Surrogate-model predictions

Formula  Functional  Work of separation [J/m²]
cubic NbN (100)/cubic Ti3AlC (100) stack  ML-r²SCAN+rVV10  2.9